Estimates, from a fitted model

# ML-estimated dielectric constant; ML-estimated band gap [eV]
Cc La3Al15Ge5O37 = 11.1 5.87
NaMn(TeO3)2 = 13.7 3.01
K2TiCdO4 = 9.4 3.92
LuCo2O4 = 11.9 1.76
K0.96Rb0.04YbMo2O8 = 10.0 3.73
Co2Ti3O8 = 20.8 2.05
Ba4YB3O10 = 11.7 5.54
BaVS2N = 15.3 1.17